Machine-learning estimates, not calculations

formula; method; remark; result
Pt2Si(101)/Bi2S3(100) interface; ML-estimated r2SCAN+rVV10; this method failed a lab check: work of separation; work per unit area to separate the interface into two free surfaces 0.78 J m-2
P42/mnm CoGa3(001) on Pm-3m SrHg(100); ML-estimated r2SCAN+rVV10; -; work per unit area to separate the interface into two free surfaces 2.07 J m-2
CoAl(110) on V-ended SrVO3(001) (cubic perovskite structure); ML-estimated r2SCAN+rVV10; this method has passed no lab check, and failed one on pairs that react; reversible work per unit area to separate the interface into two free surfaces 1.64 J m-2
ZrSi2(001)/CuBSe2(110) interface; ML-estimated r2SCAN+rVV10; this method failed a lab check: work of separation; work per unit area to separate the interface into two free surfaces 0.98 J m-2
AuZn(110)/Nb3B4(001) interface; ML-estimated r2SCAN+rVV10; -; work per unit area to separate the interface into two free surfaces 3.3 J m-2
NiB(010)/PbZrO3(001) interface; ML-estimated r2SCAN+rVV10; this method failed a lab check: work of separation; work per unit area to separate the interface into two free surfaces 1.71 J m-2
Pt3Ge(211)/LaZn5(0001) interface; ML-estimated r2SCAN+rVV10; -; work per unit area to separate the interface into two free surfaces 3.5 J m-2
ScSb(100)/FeAl3Si2(001) interface; ML-estimated r2SCAN+rVV10; -; work per unit area to separate the interface into two free surfaces 1.81 J m-2
HoS(100)/BeTe(110) interface; ML-estimated r2SCAN+rVV10; this method failed a lab check: work of separation; work per unit area to separate the interface into two free surfaces 0.73 J m-2
NbIr(110)/ZnCl2(100) interface; ML-estimated r2SCAN+rVV10; this method failed a lab check: work of separation; work per unit area to separate the interface into two free surfaces 1.48 J m-2
ScPt3(100)/InGaP2(100) [zincblende (110)] interface; ML-estimated r2SCAN+rVV10; this method failed a lab check: work of separation; work per unit area to separate the interface into two free surfaces 2.8 J m-2
hexagonal MoTe2(0001)/Ba2SnO4(001) interface; ML-estimated r2SCAN+rVV10; -; work per unit area to separate the interface into two free surfaces 0.37 J m-2
P21/m Ta2Se3(10-1) on Fd-3m C(110); ML-estimated r2SCAN+rVV10; this method failed a lab check: work of separation; work per unit area to separate the interface into two free surfaces 1.25 J m-2
Sr2Nb2O7(010)/Pb2O3(100) interface; ML-estimated r2SCAN+rVV10; -; work per unit area to separate the interface into two free surfaces 0.97 J m-2
Fe(110) on LiGaO2(100) (β-NaFeO2 structure); ML-estimated r2SCAN+rVV10; this method failed a lab check: a work of adhesion's change between two substrates; reversible work per unit area to separate the interface into two free surfaces 2.04 J m-2
Fm-3m Au(111) on Pm-3n W(100); ML-estimated r2SCAN+rVV10; -; work per unit area to separate the interface into two free surfaces 3.96 J m-2
ZrTe(11-20)/CuAl(10-1) interface; ML-estimated r2SCAN+rVV10; -; work per unit area to separate the interface into two free surfaces 1.79 J m-2
Zr3Al3C5(0001)/Ag2GeS3(010) interface; ML-estimated r2SCAN+rVV10; this method failed a lab check: work of separation; work per unit area to separate the interface into two free surfaces 2.15 J m-2
ZnAl2O4(111)/GeSb2Te4(0001) interface; ML-estimated r2SCAN+rVV10; -; work per unit area to separate the interface into two free surfaces 1.01 J m-2
Fm-3m Pd(111) on P4/mmm CuAu(001); ML-estimated r2SCAN+rVV10; -; work per unit area to separate the interface into two free surfaces 3.79 J m-2
WP2(010)/Y2C(10-14) interface; ML-estimated r2SCAN+rVV10; -; work per unit area to separate the interface into two free surfaces 2.43 J m-2
MoC(10-10)/rhombohedral CuAlO2(01-12) interface; ML-estimated r2SCAN+rVV10; this method failed a lab check: work of separation; work per unit area to separate the interface into two free surfaces 1.69 J m-2
PtCoO2(01-12)/Zr(0001) interface; ML-estimated r2SCAN+rVV10; -; work per unit area to separate the interface into two free surfaces 4.53 J m-2
Fm-3m NaCl(100) on P-43m Cu3VS4(100); ML-estimated r2SCAN+rVV10; -; work per unit area to separate the interface into two free surfaces 0.58 J m-2
Co2B(110)/MnIr(101) interface; ML-estimated r2SCAN+rVV10; -; work per unit area to separate the interface into two free surfaces 4.31 J m-2
PbClF(001)/Te(10-10) interface; ML-estimated r2SCAN+rVV10; -; work per unit area to separate the interface into two free surfaces 0.22 J m-2
cubic NbN(100)/Ga2S3(010) interface; ML-estimated r2SCAN+rVV10; this method failed a lab check: work of separation; work per unit area to separate the interface into two free surfaces 0.96 J m-2
ScS(100)/Rb2O(100) interface; ML-estimated r2SCAN+rVV10; this method failed a lab check: work of separation; work per unit area to separate the interface into two free surfaces 0.24 J m-2
R-3m Bi4Se3(0001) on P63/m Si3N4(0001); ML-estimated r2SCAN+rVV10; this method failed a lab check: work of separation; work per unit area to separate the interface into two free surfaces 1.2 J m-2
TiAl(101)/Nb3Sn(111) interface; ML-estimated r2SCAN+rVV10; -; work per unit area to separate the interface into two free surfaces 3.35 J m-2
interface between Ir(111) and La2SiO5(−101); ML-estimated r2SCAN+rVV10; this method failed a lab check: a work of adhesion's change between two substrates; reversible work per unit area to separate the interface into two free surfaces 1.27 J m-2
Ni3Se2(10-11)/ZrB2(11-20) interface; ML-estimated r2SCAN+rVV10; -; work per unit area to separate the interface into two free surfaces 2.46 J m-2